compound & symmetry & method & predicted E$_{gap}$ [eV] \\
\hline
Cd1 S4 Ti1 Tl2 & I-42m & ML-r2SCAN+rVV10 & 1.7 \\